A fitted model's guesses.

With ML-r2SCAN meta-GGA, we obtain for Zr5N4 (space group C2/m) a bulk modulus K of 220 GPa.
With ML-r2SCAN+rVV10, we obtain for cubic RbCl (100) grown on bcc W (100), fit 3 (remark: this method failed a lab check) a work of separation (WoS) of 0.69 J m⁻².
With ML-r2SCAN+rVV10, we obtain for tetragonal CaCeI6 (space group I4/m) an estimated Eg of 0.83 eV.
Calculations on Ag2ScInS4 (space group P2/m) (at 300 K) with ML-r2SCAN+rVV10 yield a lattice thermal conductivity κ_pure of isotopically pure material of 1.23 W m-1 K-1.
Calculations on Fm-3m TbTe(100) on R3m GeTe(11-20) with ML-r2SCAN+rVV10 (remark: this method failed a lab check) yield a work of separation (WoS) of 0.94 J m⁻².
With ML-HSE06 hybrid DFT, we obtain for monoclinic BaF6IrLi (space group P2_1/c) an estimated Eg of 4.69 eV.
With ML-HSE06 on a learned potential's paths, we obtain for diffusion of interstitial Sb in rhombohedral SSb2Te2 (space group R-3m) (ion charge: 3, path: the easiest) a diffusion energy barrier of 0.64 eV.
Calculations on amorphous gallium magnesium strontium oxynitride (Ga₀.₅₁Mg₀.₃₆Sr₀.₁₃O₀.₇₃₆N₀.₃₄₆) with ML-r2SCAN meta-GGA (remark: a learned potential made the glass) yield an estimated E_gap (incl. tail states) of 2.40 eV.
Calculations on triclinic CdCoO7P2 (space group P1) with ML-HSE06 hybrid DFT yield an electronic contribution to the dielectric constant of 2.98.
Calculations on triclinic Au21FH16O (space group P-1) with ML-HSE06 hybrid DFT yield an estimated Eg of 0.00 eV.
Calculations on trigonal B2O3 (01-11) covered by cubic NbRuSb (110) with ML-r2SCAN+rVV10 with HSE06 band edges yield a valence band discontinuity ΔEv (positive if higher in NbRuSb) of 4.75 eV.
Calculations on the (101) face of monoclinic Na2C2O4 (sodium ethanedioate) (space group P2_1/c) with ML-r2SCAN meta-GGA yield an ionization potential of 5.94 eV.
Calculations on rhombohedral O5Sc2Sr2 (space group R-3m) with ML-r2SCAN meta-GGA yield an estimated Eg of 3.67 eV.
Calculations on melt-quenched amorphous HfO2-SiO2-Al2O3-ZrO2 (20.3 mol% SiO2, 7 mol% Al2O3 and 4.3 mol% ZrO2, balance HfO2) with ML-r2SCAN with HSE06's shift (remark: a learned potential made the glass; this method failed a lab check) yield an estimated Tauc gap energy ET of 5.65 eV.
With ML-r2SCAN+U, we obtain for cubic MoO6Sr2Zr (space group Fm-3m) a hole eff. mass of 2.85 m₀.
Calculations on the interface between Dy and β-Ga2O3 (010) with ML-r2SCAN meta-GGA yield an interfacial energy of -6.09 J m⁻².